Within ML-r2SCAN+rVV10, BiSeS [No. 3] (at 300 K) is found to have a κ-weighted median phonon speed of 1.5 km/s. Within ML-r²SCAN, half-Heusler FeZrTe is found to have a vibrational contribution to the free energy at 100 K of 32 meV/atom. SrAl3Ge16 [Cm] was studied in ML-r²SCAN, where its incompressibility K equals 64 GPa. Within ML-r²SCAN, YMg [No. 221] is found to have an imaginary part of the interband dielectric function at 1.5 eV of 23.